ML-r²SCAN+rVV10 with HSE06 band edges gives a rhombohedral Bi2Te2S(0001)/cubic Xe(100) stack, coincidence cell 3 a valence band offset of Bi2Te2S with respect to Xe of 2.80 eV. ML-r²SCAN+rVV10 gives trigonal RhAgRb2Br6 [P-3m1] a ΔEf of -1.11 eV per atom. ML-DFT-r2SCAN gives RaSrLiYB4O10 [P21/c] a ΔEf of -3.03 eV per atom. ML-DFT-r2SCAN predicts that orthorhombic BiGa2La [Cmcm] has a bulk modulus B of 57 GPa. ML-r²SCAN+rVV10 gives BaSrTeS [R3m] a predicted electronic band gap of 1.89 eV. ML-DFT-r2SCAN predicts that monoclinic Au2AgCa2 [C2/m] has a ΔEf of -0.64 eV per atom. ML-r²SCAN+rVV10 predicts that monoclinic Sn2Zn2Sb3As [C2] (calculated at 300 K) has a kL (no isotope scattering) of 11.1 W/(m K). ML-r²SCAN+rVV10 predicts that AgMg(110) on In2O3(01−12) (corundum structure) (remark: this method failed a lab check) has a work of separation of 1.93 J m⁻². ML-DFT-r2SCAN gives S in Al at 750 K a GB segregation free energy of -1.03 eV. ML-DFT-r2SCAN predicts that the (001) facet of monoclinic Ta2BiO5N [Pc] has a surface energy σ of 1.04 J m⁻². an ML model of a learned potential gives a-S0.44Sb0.33Ge0.17Si0.06 a density of 4.00 g/cm^3. ML-DFT-r2SCAN gives the (100) facet of cubic Ge6PdGaN2 [Fm-3m] a surface energy σ of 0.64 J m⁻². ML-r²SCAN+rVV10 predicts that monolayer h-BN on HfTe2 has an unrelaxed work of adhesion of 0.25 J m⁻². ML-DFT-r2SCAN gives orthorhombic Ge5C4Rh [Cmcm] a modulus of rigidity of 94 GPa. ML-r²SCAN+rVV10 with HSE06 band edges predicts that a thulium substitutional on cadmium in tetragonal BeCd3Te4 [I-42m] (in the growth limit that most favours this defect) (remark: further charges may be stable) has an E_form (EF at midgap) of 1.31 eV. ML-r²SCAN+rVV10 predicts that rhombohedral Li3SrBa3HN4 [R3] has a predicted electronic band gap of 1.38 eV. ML-DFT-r2SCAN predicts that Na2Zn17Sb7Pd14 [P3m1] has a ρ(300 K) of 30.7 micro-ohm cm. ML-r²SCAN with HSE06 band edges gives C on As's site in InAl3As4 [P-43m] (remark: further charges may be stable) a (0/−) CTL above the VBM of 0.07 eV. ML-r²SCAN+rVV10 gives tetragonal Ba4As2O(101) on top of tetragonal In(101) (remark: this method failed a lab check) a work of separation of 0.86 J m⁻². ML-DFT-r2SCAN predicts that monoclinic Al4Sc3Ge2 [C2/m] has a predicted electronic band gap of 0.00 eV. ML-DFT-r2SCAN gives the (111) surface of LiGeB3 [Pa-3] a surface energy σ of 1.52 J m⁻². an ML model of the study of adsorption in HSE06+D4 (starting from r²SCAN's structures) predicts that the (10-14) facet of hexagonal SnNi6Fe [P-6m2] has an E_ads(H) from HSE06+D4 of -0.92 eV. ML-r²SCAN+rVV10 predicts that amorphous silicon titanium oxynitride (Si0.92Ti0.08O1.714N0.19) (remark: a learned potential made the glass) has a density of 2.39 g/cm^3. ML-DFT-HSE06 predicts that the (101) surface of K2BaPaTe4 [P2/m] (from the bulk band edges) has an ionization potential of 4.14 eV.